Estimates for ideal, clean interfaces

compound; method; remark; interfacial work of separation [J m-2]
trigonal Hf₂N₂S(0001)/tetragonal Ca₃BN₃(110) interface; estimated r2SCAN+rVV10; -; 1.47
fcc Cu(111)/orthorhombic Gd₃GaO₆(110) interface; estimated r2SCAN+rVV10; this method failed a lab check: work of separation; 0.96
tetragonal CoSn₂(110)/fcc Pd(111) interface; estimated r2SCAN+rVV10; -; 3.08
tetragonal Hf₅Te₄(110)/cubic NdSe(100) interface; estimated r2SCAN+rVV10; -; 0.9
P-3m1 Ba3MgNb2O9(10-12) on I4/mmm Ba2ZrO4(001); estimated r2SCAN+rVV10; -; 0.66
orthorhombic LaAsTe(101)/hexagonal BN(0001) interface; estimated r2SCAN+rVV10; -; 0.27
Zn(0001) on Al-ended Ta2AlC(0001) (211 MAX structure); estimated r2SCAN+rVV10; this method has passed no lab check, and failed one on pairs that react; 1.98
TaN(10-10) [P-62m]/orthorhombic Bi₂TeO₅(100) interface; estimated r2SCAN+rVV10; this method failed a lab check: work of separation; 2.66
hexagonal Zn(0001)/orthorhombic Sb₂Se₃(100) interface; estimated r2SCAN+rVV10; this method failed a lab check: work of separation; 0.36
orthorhombic NbB(111)/tetragonal ZnF₂(101) interface; estimated r2SCAN+rVV10; this method failed a lab check: work of separation; 1.76
hexagonal Pd₂Si(11-21)/hexagonal LaCu₂(0001) interface; estimated r2SCAN+rVV10; -; 2.67
P-62m TaN(10-10) on P63/mcm Hf5Si3(0001); estimated r2SCAN+rVV10; -; 4.35